Estimated by a model fitted to DFT

Q: What does ML-estimated HSE06 give for bismuth substituting for silicon next to a Na_i interstitial in silicon?
A: The binding energy at E_F = the valence band's top is -0.34 eV.

Task: estimate the surrogate HSE06 result for substitutional Sr on the Hf site and the Cd_Hf substitutional defect side by side in HfO2 in Pca21.
Answer: binding energy of the pair in charge state -2 0.89 eV

Task: estimate the ML-HSE06 result for Hf on Zr's site next to Te on O's site in monoclinic ZrO2.
Answer: charge-neutral pair binding energy 0.07 eV